{"formula": "(10-1) RhFeSe4 surface", "sg": "P2_1/c", "xc": "ML-r2SCAN+rVV10", "work function [eV]": 5.16}
{"formula": "TlH2Br3", "sg": "C2/c", "xc": "ML-r²SCAN", "estimated E_g [eV]": 4.16}
{"formula": "NbCu3", "sg": "Cmcm", "case": "(112) surface", "xc": "ML-r²SCAN", "surface formation energy [J/m2]": 2.03}
{"formula": "Ni7MgO8", "sg": "P3m1", "xc": "ML-evGW0", "estimated E_g [eV]": 3.80}
{"formula": "Ca2GaAl", "sg": "P4/mmm", "xc": "ML-r2SCAN, from the Fermi surface", "mean plasma energy ħω_p [eV]": 5.98}
{"formula": "In (101)/1L MoSSe (Se side down)", "xc": "ML-r2SCAN+rVV10 with HSE06 band edges", "remark": "this method failed a lab check", "barrier height Φ_Bn [eV]": 0.55}
{"formula": "(001) AuZnF3 surface", "sg": "Pmn2_1", "case": "from the bulk band edges", "xc": "ML-HSE06", "ionization potential [eV]": 7.45}
{"formula": "junction between Ga0.375Al0.625Sb and AlSb0.9375As0.0625 (substrate: InAs0.5P0.5(001))", "xc": "ML-HSE06+SOC", "remark": "this method failed a lab check", "barrier height for electrons going from Al0.625Ga0.375Sb to AlAs0.0625Sb0.9375 [eV]": -0.05}